Machine-learning estimates, not calculations

dimolybdenum carbide (111) [Pbcn]/rubidium trisulfide (110) [Cmc2₁] by ML-estimated r2SCAN+rVV10 (remark: this method failed a lab check: work of separation) -> W_sep 1.57 J m⁻²
YGe(111) [Cmcm]/zirconium ditelluride (0001) [P-3m1] by ML-estimated r2SCAN+rVV10 -> W_sep 0.78 J m⁻²
Fd-3m PrMg2(111) on P63/mmc Ti(0001) by ML-estimated r2SCAN+rVV10 -> W_sep 2.61 J m⁻²
magnesium(0001)/aluminum nitride (10−10) (wurtzite type) by ML-estimated r2SCAN+rVV10 (remark: this method failed its lab check) -> W_sep 1.55 J m⁻²